According to ML-DFT-HSE06, K16U12Te3PtO48 in P21/c has an estimated band gap of 2.58 eV. At the ML-DFT-HSE06 level, Sr4Y2ZrMo2O14 in C2/m shows an estimated band gap of 1.36 eV. According to ML-HSE06 with spin-orbit coupling, Sn4SCl6 in Cm has an estimated band gap of 2.80 eV. According to ML-DFT-HSE06, PbMnTeO6 in P1 has an estimated band gap of 2.39 eV. According to ML-DFT-HSE06, Sr2TiO4 (distrontium titanate) in Fmmm has an estimated band gap of 3.56 eV. At the ML-DFT-HSE06 level, LuMoO3 in P21/c shows an estimated band gap of 2.67 eV. According to ML-DFT-HSE06, BaSr2Sn2O7 in P42/mnm has an estimated band gap of 3.73 eV. According to ML-DFT-HSE06, Ba2ZnSeO6 in P21/c has an estimated band gap of 2.30 eV. At the ML-DFT-HSE06 level, La6EuGdAsO10F in P3 shows an estimated band gap of 1.29 eV. At the ML-DFT-HSE06 level, RaAuO2 in C2/m shows an estimated band gap of 2.63 eV. According to ML-DFT-HSE06, Zr2N2Se in Immm has an estimated band gap of 2.36 eV. At the ML-DFT-HSE06 level, Ca6HfS8 in Fm-3m shows an estimated band gap of 3.35 eV.